crystal	symmetry	functional	result
CaCdNiH4	C2/m	ML-r2SCAN	ε_inf 7.9
CsAlSi7Te12	P1	ML-r2SCAN	ε_inf 4.9
SrCo2O4	R-3m	ML-HSE06, on the structure from r2SCAN+U	ε_inf 5.0
C7H5CaNO5	P21/c	ML-r2SCAN	ε_inf 2.8
ordered SrSe0.25Te0.75	Cmmm	ML-HSE06	ε_inf 5.1
ordered Na3Bi6Br0.5Cl0.5O10	R3m	ML-r2SCAN	ε_inf 4.8
Rb2TiV2O8	P4bm	ML-r2SCAN and HSE06	ε_inf 3.1
Sn12Ge11TeO48	P2/m	ML-r2SCAN	r2SCAN electronic dielectric constant 4.4
ZnSc2HfTe6	P-31m	ML-r2SCAN	r2SCAN electronic dielectric constant 13
AmSeSO9	P-4m2	ML-r2SCAN+U and HSE06	ε_inf 3.0
BaLi2YMg2CuTe6	Cmcm	ML-r2SCAN and r2SCAN+rVV10	ε_inf 7.1
Cu3Ge2P3Se10	I4_1/acd	ML-r2SCAN and r2SCAN+rVV10	ε_inf 9